CsBaSr4Au6 (P-1)
functional: ML-r²SCAN
elastic constant (C12): 21 GPa